Properties predicted by machine learning for real and hypothetical materials (not first-principles results)

| formula | space group | system | theory | remark | result |
|---|---|---|---|---|---|
| (01-12) Cs₂Sr₄Te₅ surface | P-3m1 | - | ML-r2SCAN+rVV10 | - | ionization energy 4.23 eV |
| Al0.125Ga0.875Sb/GaP0.1875Sb0.8125 on InP(110) | - | - | ML-HSE06 with spin–orbit coupling | this method failed a lab check | conduction-band edge of GaP₀.₁₈₇₅Sb₀.₈₁₂₅ above that of Al₀.₁₂₅Ga₀.₈₇₅Sb 0.02 eV |
| LaMgSc₂In₄ | R-3m | - | ML-r2SCAN | - | predicted band gap 0.00 eV |
| Co(0001) on B-ended ZrB2(0001) (aluminium diboride structure) | - | - | ML-r2SCAN+rVV10 | this method failed a lab check | W_sep 5.15 J/m^2 |
| K₂Ba₁₄Ge₃O₉ | R3 | neutral vacant O site (Va(O)), O-rich regime | ML-r2SCAN+rVV10 | - | defect formation enthalpy ΔH_f 6.51 eV |
| HfRu(110)/Nb₅Se₄(100) interface, lattice match 4 | - | - | ML-r2SCAN+rVV10 | this method failed a lab check | W_sep 1.94 J/m^2 |
| interface between PtTe and Ga₂AsP(001) | - | - | ML-r2SCAN | - | interfacial energy 0.58 J/m^2 |
| CoSn₂(110) contact on Sm₂O₂Te(102) | - | - | ML-r2SCAN+rVV10 with HSE06 band edges | this method failed a lab check; 4f levels left out | n-type Schottky barrier height 1.05 eV |
| monolayer ZrS3 on Ag(100) | - | - | ML-r2SCAN+rVV10 | - | unrelaxed separation energy per unit area 0.77 J/m^2 |
| NiAs(10-10)/La₄Ti₃O₁₂(0001) interface | - | - | ML-r2SCAN+rVV10 | this method failed a lab check | W_sep 0.53 J/m^2 |
| TaAs₂(20-1)/LaOF(100) interface | - | - | ML-r2SCAN+rVV10 | this method failed a lab check | W_sep 0.65 J/m^2 |
| Ca₂TiS₄ | Pbca | - | ML-HSE06 | - | static dielectric constant ε_0 38.8 |
| URu4B4 | I41/acd | (213) surface | ML-RPBE | - | RPBE adsorption energy of H -0.66 eV |
| Zn(0001)/wolframite-structured InTaO₄(−111) | - | - | ML-r2SCAN+rVV10 with HSE06 band edges | - | n-type Schottky barrier height 1.71 eV |
| double-layer LiClO₂ | - | - | ML-r2SCAN+rVV10 | this method failed a lab check | work of separation W_sep 0.285 J/m^2 |
| Pb4PS5 | R-3m | (10-17) surface | an ML model of the study of adsorption in HSE06+D4 (starting from r2SCAN+rVV10's structures) | - | adsorption energy ΔE_S calculated with HSE06+D4 -0.03 eV |
| U₄Zr₄P₇ | R3m | - | ML-r2SCAN | - | E_form -1.34 eV atom⁻¹ |
| GeS monolayer in contact with ZrTe₂ | - | - | ML-r2SCAN+rVV10 | - | unrelaxed separation energy per unit area 0.28 J/m^2 |
| La₂O₂Se(01-11)/CaGeN₂(110) interface | - | - | ML-r2SCAN+rVV10 | this method failed a lab check | W_sep 1.03 J/m^2 |
| Co2ZrAl | Fm-3m | - | ML-r2SCAN | without LO-TO splitting | highest optical phonon frequency at Γ 312 cm^-1 |
| AgAuTeSe3 | I-4 | - | ML-HSE06 | - | predicted band gap 0.43 eV |
| RbCaAsS₄ | P2₁/m | - | ML-r2SCAN+rVV10 | - | hole mass 1.29 m_e |
| neodymium sulfide iodide | R-3m | interstitial H (Hᵢ) | an ML model of the study of a defect (r2SCAN+rVV10, against HSE06's band edges) | further charges may be stable | defect formation energy at mid-gap under the most favorable growth conditions 1.70 eV |
| YBiV₂O₈ | I-4m2 | - | ML-HSE06 | - | high-frequency dielectric constant ε_∞ 4.40 |
| LiCu₂SbS₄ | I-4 | - | ML-r2SCAN | - | hole mass 1.06 m_e |
| La₃Tb₅In₇Ag₂Sb | I4/mcm | - | ML-r2SCAN | - | incompressibility 62 GPa |
| Nb₃V₃Sn₂ | R32 | - | ML-r2SCAN | - | incompressibility 150 GPa |
| amorphous Si80B12Nb8 | - | - | ML-r2SCAN | a learned potential made the glass | density 4.09 g/cm^3 |
| Li₂MgSnTe₄ | I-4 | - | ML-r2SCAN+rVV10 | - | hole mass 0.82 m_e |
| Li6Zr4Nb3N7 | P63/m | - | ML-r2SCAN | - | incompressibility 133 GPa |
| amorphous Sr40Sc21Sb20Mg19 oxide | - | - | ML-HSE06 | a learned potential made the glass | predicted E_gap (incl. tail states) 4.44 eV |
| (116) Sr₂Cu₆N₅ surface | I4/mmm | - | ML-r2SCAN | - | surface formation energy 0.83 J/m^2 |